A fitted model's guesses for known or invented materials.

When a vacancy on the phosphorus sublattice in BaSi₇P₁₀ [P1, triclinic] is calculated with ML-DD-RSH-CAM (remark: further charges may be stable), the (-/0) charge transition level above the VBM is 1.1 eV.